Approximate values from a learned model for materials that may not exist (not calculations).

Task: estimate the ML-DFT-r2SCAN result for SrCr2S4 [Pmmn].
Answer: maximum phonon gap width Δω<sub>max</sub> 3 cm^-1

Task: estimate the ML-DFT-r2SCAN result for CoMoCr<sub>4</sub> [P4/mmm].
Answer: reflectance at 450 nm 60 %

Task: estimate the ML-r2SCAN+rVV10 result for Bi<sub>12</sub>SiO<sub>20</sub> (100) [I23] on a CaIn<sub>2</sub>P<sub>2</sub> (0001) [P6<sub>3</sub>/mmc] substrate.
Answer: interface dipole (ID) -0.6 eV

Task: estimate the ML-r2SCAN+rVV10 result for Ga2SbAs [P-4m2].
Answer: vibrational zero-point energy 30 meV/atom

Q: What does ML-r2SCAN+rVV10 give for FeSrBa [C2/m]?
A: The reflectance at 550 nm is 47 %.

Task: estimate the ML-DFT-r2SCAN result for Sc3GaGe [Pmmn].
Answer: reflectance at 450 nm 44 %

Q: What does ML-r2SCAN+rVV10 give for ZnPb<sub>3</sub>K<sub>8</sub>Cl<sub>16</sub> [P2<sub>1</sub>]?
A: The electron m* (∥ c) is 1.5 m_e.

Q: What does ML-DFT-r2SCAN give for Ga<sub>3</sub>MnBa [C2/m]?
A: The N(E<sub>F</sub>) is 0.30 per eV per atom.

Task: estimate the ML-DFT-r2SCAN result for Rb2PbSiS4 [I-42m].
Answer: highest transverse thin-film piezoelectric coefficient e<sub>31</sub>,f 0.5 C/m2

Q: What does ML-r2SCAN+rVV10 with HSE06 band edges give for WN (0001) [P-6m2] on a NaScO<sub>2</sub> (10-14) [R-3m] substrate (remark: this method failed a lab check)?
A: The p-type SBH is 3.9 eV.

Task: estimate the ML-r2SCAN shifted to the HSE06 gap result for La<sub>2</sub>MgO<sub>4</sub> [Fd-3m].
Answer: lowest photon energy with direct absorption coefficient α<sub>dir</sub> ≥ 1 μm⁻¹ 5.1 eV

Q: What does ML-DFT-r2SCAN give for the (010) surface of ZnMo3S4 [P-1]?
A: The tensile surface stress τ averaged over in-plane directions is -0.3 N/m.

Task: estimate the ML-r2SCAN+rVV10 result for Sn (100) [I4<sub>1</sub>/amd] on a TaWO<sub>4</sub> (20-1) [C2/m] substrate.
Answer: minimum distance across the interface d<sub>min</sub> 2.4 Å

Task: estimate the ML-DFT-r2SCAN result for MoMgYNaO<sub>6</sub> [Pc].
Answer: maximum phonon gap width Δω<sub>max</sub> 46 cm^-1

Q: What does ML-DFT-HSE06 give for Al<sub>2</sub>BeSiN<sub>4</sub> [I-42m]?
A: The estimated min. direct gap is 4.7 eV.

Q: What does ML-r2SCAN+rVV10 and r2SCAN give for Cs2Se2 [P-62m]?
A: The highest electromechanical coupling constant K² (thickness mode) is 0.1 %.

Q: What does ML-r2SCAN+rVV10 give for Li3La3Zr3Se10 [P2/m]?
A: The absorption cross section per unit volume of a small sphere in water from 700 to 1350 nm is 11 μm²/μm³.

Task: estimate the ML-DFT-r2SCAN result for SrLi<sub>2</sub>SiS<sub>4</sub> [P3<sub>1</sub>21].
Answer: highest electromechanical coupling constant K² (thickness mode) 0.4 %

Q: What does ML-DD-r2SCANH with spin-orbit coupling give for MoHg<sub>2</sub>CrNbMnO<sub>14</sub> [C2/c]?
A: The DD-r²SCANH E<sub>g</sub>(min. direct) − E<sub>g</sub>(fundamental) is 0.03 eV.

Q: What does ML-DFT-r2SCAN give for IrSn<sub>4</sub>MnTm<sub>3</sub>Ba<sub>5</sub> [P222<sub>1</sub>]?
A: The interband contribution to ε<sub>2</sub> at 1.25 eV is 15.

Q: What does ML-DFT-r2SCAN give for Ti<sub>3</sub>GeC [Cmcm]?
A: The interband contribution to ε<sub>2</sub> at 5 eV is 10.

Q: What does ML-DFT-HSE06 give for ZnSc<sub>4</sub>MgO<sub>8</sub> [Fddd]?
A: The estimated fundamental gap including spin–orbit effects is 5.3 eV.

Q: What does ML-DFT-r2SCAN give for Sr2Rh4InGe3 [P-4m2]?
A: The S-wave velocity V<sub>S</sub> is 2.3 km/s.

Q: What does ML-DFT-r2SCAN give for Au<sub>16</sub>Ag<sub>7</sub>Ga<sub>9</sub>Ti<sub>3</sub>La<sub>6</sub> [Immm]?
A: The resistivity × MFP, worst axis is 54 ×10⁻¹⁶ Ω m².